crystal; symmetry; method; result
Pt3Au; Imm2, orthorhombic; ML-r²SCAN; plasma frequency 6.26 eV
(112)-oriented Ge3C2S2 surface; P-4m2, tetragonal; ML-r²SCAN+D4; surface energy 1.21 J/m²
La2O3-SiO2-TiO2-Y2O3 glass (molar ratio 32.7:50.3:13.6:3.4); -; an ML model of a learned potential; density 4.76 g/cm³
WO3(N2O4); Imm2, orthorhombic; ML-r²SCAN+rVV10; bulk modulus 23.4 GPa